Surrogate-model predictions

wurtzite GaN, Cl hopping between interstitial positions, 3+ charge state by estimated HSE06 -> migration barrier 1.6 eV
4H-SiC (P63mc), As on C's site next to S on C's site by surrogate HSE06 -> E_bind for As_C^• + S_C^× + e⁻ ⇌ (As_C-S_C)^× (isolated defects minus complex) -0.01 eV
baddeleyite (ZrO2), Zn–Y complex (Zn_Zr–Y_Zr) by ML-estimated HSE06 -> E_bind for neutral pair from neutral constituents (isolated defects minus complex) 1.1 eV
zincblende InP (F-43m, cubic), N–Sn complex (N_i–Sn_In) by estimated HSE06 (remark: shallow levels aren't counted) -> ε(+2/+1) − Ev 0.14 eV
α-Al2O3 (R-3c, rhombohedral), Li–vacancy complex (Li_i–V_O) by surrogate HSE06 -> E_bind for V_O^•• + Li_i^• ⇌ (V_O-Li_i)^••• (isolated defects minus complex) -0.47 eV
MgO (Fm-3m, cubic), Na–C complex (Na_Mg–C_O) by ML-estimated HSE06 (remark: shallow levels aren't counted) -> ε(+5/+3) − Ev 1.34 eV
zincblende ZnS (F-43m, cubic), W–Si complex (W_Zn–Si_S) by ML-HSE06 -> E_bind for Si_S′′ + W_Zn^• ⇌ (Si_S-W_Zn)′ (isolated defects minus complex) 1.88 eV
BAs (F-43m), Nb migration by the vacancy mechanism, zinc-blende, on B's site, paired with a vacancy of B, charge +2 by ML-estimated HSE06 -> migration barrier 4.03 eV